Estimates, from a fitted model

# ML-estimated band gap [eV]; ML-estimated incompressibility [GPa]; ML-estimated isotropic shear modulus [gigapascals]
In0.97Cr0.03Se is 1.19 33 14.9
GaV3O9 is 2.44 45 29.7
Ge0.11Ca0.89Se is 2.91 52 32.4
Fe2ScKO5 is 1.93 120 56
BAsS4 is 2.67 18 11.1
Ba2GdIn0.5Al0.5Se5 is 2.41 43 21.9
KLaP2S5.1Se0.9 (P21/c) is 3.17 27 13.6
Bi4Sn3Cd6Mn2Se20 is 1.01 40 17.2
GdTiS2.1O0.9 is 0.60 90 44.3
Fe3Rb2As4H2O16 is 2.29 57 30.8
PbTi2Cs2Cl4 (Fm-3m) is 1.10 24 12.1
CsPrHg0.75Be0.25Se3 (Cmcm) is 2.29 29 15.1
Ga3AgP2Se2 is 1.75 69 31.4
Zn2KBr5 (P21/m) is 4.66 13 6.8
ZrHg3(TeCl3)2 is 2.70 22 9.8
Sr0.64Eu0.36Ga2Se4 is 2.36 38 19.8